Output of a DFT surrogate for possibly hypothetical materials (not calculations).

With ML-r2SCAN meta-GGA, we obtain for GeLa5Nb3W4 (space group Pmm2) an incompressibility of 79 GPa.

With ML-r2SCAN+rVV10, we obtain for AlBaP3Sr2 (space group Cmce) an incompressibility of 49.8 GPa.

With ML-r2SCAN meta-GGA, we obtain for N6Sc3Zr4 (space group I-4) an incompressibility of 207 GPa.

With ML-r2SCAN meta-GGA, we obtain for Ta5Pt (space group C2/m) an incompressibility of 227 GPa.